Machine-learning estimates, not calculations

* Nb5Se4(100)/orthorhombic SrZrO3(001): surrogate r²SCAN+rVV10 (remark: this method failed a lab check: work of separation) work of separation 0.7 J/m²
* Fm-3m ScS(100) on P4/mmm TiAlN2(110) [rock salt (100)]: surrogate r²SCAN+rVV10 work of separation 0.8 J/m²
* LaZn(110)/BeO(11-20): surrogate r²SCAN+rVV10 (remark: this method failed a lab check: work of separation) work of separation 0.8 J/m²
* Fm-3m PbS(110) on F-43m SiC(110): surrogate r²SCAN+rVV10 work of separation 1.8 J/m²
* BaMoO3(111)/YCu5(0001): surrogate r²SCAN+rVV10 work of separation 2.3 J/m²
* SrF2(110)/AlGaAs2(112) [zincblende (110)]: surrogate r²SCAN+rVV10 work of separation 0.9 J/m²
* HfH2(101)/NbPd3(001): surrogate r²SCAN+rVV10 work of separation 3.3 J/m²
* Gd2BiO2(001)/TaN(10-11) (P-6m2): surrogate r²SCAN+rVV10 work of separation 3 J/m²